Estimated by a model fitted to DFT

A nearest-neighbor pair of yttrium at a hafnium site and tungsten in place of one hafnium atom in HfO2 (Pca21) was studied in ML-estimated HSE06 (remark: shallow levels aren't counted), where its transition level above valence band (-1/-2) equals 4.97 eV.